Estimates, from a fitted model

Columns: ML-estimated tensile modulus [GPa]; ML-estimated linear expansion coefficient [ppm/°C]
Hf0.13Nb0.87C, 480 7.6
LaNd3Fe2S2O7, 140 10.0
Gd2Y9Nb3In2O27, 190 8.7
TlCdGaSe3 (F-43m), 37 8.6
SnPt5, 160 10.2
Nb0.25Co2.75 (P63/mmc), 220 11.8
Yb3NbO7, 200 9.0
KGaGe (P4/nmm), 54 22.8
LuF2, 100 14.5
Ti0.33Nb0.67B2, 570 6.9
Ge7O8N4, 140 3.8
Fe3.31Sn0.69Sb0.95, 100 15.2
Hf0.87Nb0.13B2 (P6/mmm), 536 6.1
Mo0.9B1.1, 522 6.0
CuBBr12N4, 12 30.2
TiB1.773P0.197, 490 7.7
Ba8Mn2YN8, 62 16.2
Pt2Sb2TiZn, 120 9.7
NaCd1.81Sn0.19S4, 40 18.4
Hf0.8V0.2B2, 528 6.3
Mg4Pt3 (C2/m), 120 13.7
Nb7Ni6, 240 9.2
Yb2Gd2Er2Si6O21, 180 3.6
Ba3Ge2S7, 42 13.9
TiSi0.27N0.73, 350 9.9
ZrV, 66 7.5
TiNb4SN4, 320 8.2
Na3AlI6, 13 38.7
Ta0.99Nb0.01C0.994 (Fm-3m), 511 6.9
Fe0.8P0.2, 140 10.0
Y2Ti2Cr2C5, 260 8.8
ZnCo6P4, 230 12.0